Machine-learning estimates, not calculations

{"compound": "HfO2", "system": "Si_int in the 0 charge state, monoclinic", "method": "estimated HSE06", "migration energy [eV]": 2.26}
{"compound": "rutile TiO2", "system": "interstitial Se with charge +6", "method": "ML-estimated r2SCAN", "migration barrier [eV]": 1.15}
{"compound": "ZnSe", "space_group": "F-43m", "system": "interstitial palladium diffusion, zinc-blende, charge +2", "method": "ML-predicted r2SCAN", "migration energy [eV]": 0.65}
{"compound": "BN", "space_group": "F-43m", "system": "barium hopping via vacancies, zinc-blende, on B's site, paired with a vacancy of B, charge -4", "method": "ML-predicted HSE06", "rate-limiting migration barrier [eV]": 3.9}
{"compound": "rock-salt TiC", "system": "Ag substituting Ti and migrating via a Ti vacancy", "method": "surrogate r2SCAN", "migration barrier [eV]": 4.93}
{"compound": "C", "space_group": "Fd-3m", "system": "Cl in interstitial configuration, q = 0, diamond-cubic", "method": "ML-predicted r2SCAN", "migration barrier [eV]": 1.84}
{"compound": "ZnS", "space_group": "F-43m", "system": "F_i [-1], zinc-blende", "method": "ML-predicted r2SCAN", "energy barrier for diffusion (excluding formation) [eV]": 1.17}
{"compound": "InP (indium(III) phosphide)", "space_group": "F-43m", "system": "vanadium interstitial migration, zinc-blende, doubly positive", "method": "surrogate HSE06", "migration barrier [eV]": 1.41}
{"compound": "AlN", "space_group": "P63mc", "system": "P migration by the interstitial mechanism, wurtzite, charge +3", "method": "ML-estimated r2SCAN", "migration barrier [eV]": 1.58}
{"compound": "bixbyite scandium oxide", "system": "diffusion of interstitial vanadium, 2+ charge state", "method": "ML-DFT-HSE06", "migration barrier [eV]": 2.11}
{"compound": "Si", "space_group": "Fd-3m", "system": "vacancy-assisted Cr on Si sites (with V_Si) in the +2 charge state, diamond-cubic", "method": "estimated r2SCAN", "rate-limiting migration barrier [eV]": 1.57}
{"compound": "zinc-blende GaSb", "system": "0 state of Pt atom at an interstitial site", "method": "surrogate r2SCAN", "energy barrier for diffusion (excluding formation) [eV]": 0.51}